Values estimated by a neural network for materials that may not exist (not first-principles results).

Calculations on a KTaO3/LaScO3 heterostructure grown on Sr0.5Pb0.5Zr0.25Ti0.75O3(001) with an ML model of a dielectric-dependent hybrid + SOC (remark: this method failed a lab check) yield an electron barrier from the first layer into the second of 2.65 eV.
Calculations on a β-Al0.25In0.25Ga1.5O3/β-In0.5Al1.5O3 heterostructure grown on β-AlGaO3(010) with an ML model of a dielectric-dependent hybrid + SOC (remark: this method failed a lab check) yield an electron barrier from the first layer into the second of 0.82 eV.
With an ML model of a dielectric-dependent hybrid + SOC, we obtain for a SrZrO3/Bi0.5La0.5LuO3 heterostructure grown on LaScO3(001) (remark: this method failed a lab check) an electron barrier from the first layer into the second of -0.59 eV.
With an ML model of a dielectric-dependent hybrid + SOC, we obtain for a PbSn0.5Hf0.5O3/Pb0.5Ba0.5SnO3 heterostructure grown on LaAlO3(001) (remark: this method failed a lab check) an electron barrier from the first layer into the second of -0.58 eV.
Calculations on a KNbO3/BaSnO3 heterostructure grown on CaZrO3(001) with an ML model of a dielectric-dependent hybrid + SOC (remark: this method failed a lab check) yield an electron barrier from the first layer into the second of 0.07 eV.
With an ML model of a dielectric-dependent hybrid + SOC, we obtain for an AgNbO3/PbSnO3 heterostructure grown on CaZrO3(001) (remark: this method failed a lab check) an electron barrier from the first layer into the second of 0.64 eV.
With an ML model of a dielectric-dependent hybrid + SOC, we obtain for an AgTaO3/Pb0.5Sr0.5TiO3 heterostructure grown on Ba0.5Pb0.5TiO3(001) (remark: this method failed a lab check) an electron barrier from the first layer into the second of -0.20 eV.
Calculations on a Pb0.5Ba0.5SnO3/Ba0.5Pb0.5Sn0.25Ti0.75O3 heterostructure grown on LaYO3(001) with an ML model of a dielectric-dependent hybrid + SOC (remark: this method failed a lab check) yield an electron barrier from the first layer into the second of 0.35 eV.